crystal & space group & functional & remark & result \\
\hline
cubic LuPd(100) on top of orthorhombic Ca$_3$Ti$_2$O$_7$(100) & - & ML-r²SCAN+rVV10 & this method failed a lab check & ideal work of separation (W$_{sep}$) 1.86 J m-2 \\
KBe$_7$HgBiTe$_{10}$ & P$\bar{3}$m1 & ML-r²SCAN+D4 & - & estimated band gap 0.91 eV \\
In$_{0.4375}$Ga$_{0.5625}$As$_{0.6875}$P$_{0.3125}$/Zn$_{0.625}$Cd$_{0.375}$S$_{0.8125}$Se$_{0.1875}$ heterojunction on a (001) In$_{0.125}$Ga$_{0.875}$As substrate & - & ML-HSE06+SOC & this method failed a lab check & valence band offset ΔE$_v$ (positive if lower in the second layer) 1.18 eV \\
ZnO(000$\bar{1}$) with a VNi$_2$Ga overlayer & - & ML-r²SCAN with HSE06 band edges & this method failed a lab check & E$_c$ − E$_F$ at the interface 0.02 eV \\